Rough figures, taken from calculations and perturbed at random

approximate HSE06 run on 2H-AlN, nitrogen self-interstitial paired with hafnium substituting for aluminum finished: (+1/+2) double donor level above the valence band = 0.88 eV
approximate HSE06 run on alpha-quartz SiO2, sodium in an interstitial position paired with gallium substituting for silicon finished: (0/+1) donor level above the valence band = 0.62 eV
approximate HSE06 run on rutile GeO2 (P42/mnm), vacancy of Ge next to a vacancy of O (remark: v_Ge–v_O(-4) may not be converged; v_Ge–v_O can rearrange into a lower defect; at or just beyond a band edge in HSE06) finished: (-4/-2) transition level above the valence band = 3.79 eV
approximate HSE06 run on monoclinic HfO2, nitrogen in an interstitial position paired with tin substituting for hafnium (remark: Sn_Hf–N_i(+5) may not be converged) finished: (+3/+5) transition level above the valence band = 0.04 eV
approximate HSE06 run on tungstenite (WS2) (P63/mmc), chlorine substituting for sulfur finished: (0/+1) donor level above the valence band = 1.04 eV
approximate HSE06 run on sapphire (Al2O3), lanthanum substituting for aluminum paired with calcium substituting for aluminum finished: (-1/0) acceptor level above the valence band = 1.77 eV
approximate HSE06 run on alpha-GaN, manganese substituting for gallium paired with indium substituting for gallium finished: (0/+1) donor level above the valence band = 0.62 eV
approximate HSE06 run on 4H-SiC, germanium substituting for silicon paired with gallium substituting for silicon finished: (-1/0) acceptor level above the valence band = 0.01 eV
approximate HSE06 run on beta-Si3N4, antisite silicon on the nitrogen sublattice paired with carbon substituting for nitrogen (remark: the host may rearrange around C_N–Si_N(+4); C_N–Si_N(+4) may not be converged; the host may rearrange around C_N–Si_N(+2)) finished: (+2/+4) transition level above the valence band = 0.16 eV
approximate HSE06 run on wurtzite ZnO, zinc vacancy paired with sulfur substituting for oxygen (remark: S_O–v_Zn can rearrange into a lower defect) finished: (-2/0) transition level above the valence band = 1.94 eV
approximate HSE06 run on Hf1 O4 Si1 (I41/amd), yttrium substituting for hafnium paired with antisite silicon on the hafnium sublattice finished: (-1/0) acceptor level above the valence band = 0.49 eV
approximate HSE06 run on hafnium zirconium oxide (HfZrO4) (Pc), yttrium substituting for zirconium paired with tantalum substituting for hafnium, ordered alloy finished: (-1/0) acceptor level above the valence band = 4.61 eV
approximate HSE06 run on cubic AlAs, arsenic vacancy paired with silicon substituting for aluminum (remark: Si_Al–v_As(-2) can rearrange into a lower defect; Si_Al–v_As can rearrange into a lower defect; at or just beyond a band edge in HSE06) finished: (-2/-1) double acceptor level above the valence band = 2.06 eV
approximate HSE06 run on CaF2 (Fm-3m), La on Ca's site next to a vacancy of Ca (remark: at or just beyond a band edge in HSE06) finished: (-2/-1) double acceptor level above the valence band = 9.32 eV
approximate HSE06 run on diamond (C), substitutional aluminum impurity paired with a substitutional aluminum impurity finished: (-2/-1) double acceptor level above the valence band = 4.93 eV
approximate HSE06 run on zinc-blende GaP (F-43m), tellurium substituting for phosphorus paired with sulfur substituting for phosphorus (remark: the host may rearrange around S_P–Te_P(0)) finished: (0/+2) transition level above the valence band = 1.39 eV
approximate HSE06 run on c-In2O3, molybdenum substituting for indium paired with carbon substituting for oxygen (remark: a level of C_O–Mo_In may be missing) finished: (+1/+3) transition level above the valence band = 2.22 eV
approximate HSE06 run on monoclinic ZrO2, fluorine substituting for oxygen paired with chlorine substituting for oxygen finished: (+1/+2) double donor level above the valence band = 4.58 eV
approximate HSE06 run on diamond cubic Si (Fd-3m), nitrogen in an interstitial position finished: (-1/0) acceptor level above the valence band = 0.65 eV
approximate HSE06 run on β-Ga2O3 (C2/m), S on O's site next to Sn on Ga's site finished: (+1/+3) transition level above the valence band = 1.29 eV
approximate HSE06 run on rhombohedral perovskite LaAlO3, nitrogen substituting for oxygen paired with hafnium substituting for aluminum (remark: Hf_Al–N_O(+5) is lower with its parts further apart; Hf_Al–N_O(+5) may not be converged; Hf_Al–N_O(+4) has rearranged away from the named sites; Hf_Al–N_O(+4) may not be converged) finished: (+4/+5) transition level above the valence band = -0.21 eV
approximate HSE06 run on zinc-blende GaAs (F-43m), sulfur substituting for arsenic paired with copper substituting for gallium finished: (-1/0) acceptor level above the valence band = 0.54 eV
approximate HSE06 run on hexagonal La2O3 (P-3m1), aluminum substituting for lanthanum finished: (0/+1) donor level above the valence band = 1.04 eV
approximate HSE06 run on periclase (MgO), gallium substituting for magnesium finished: (-1/+1) transition level above the valence band = 5.74 eV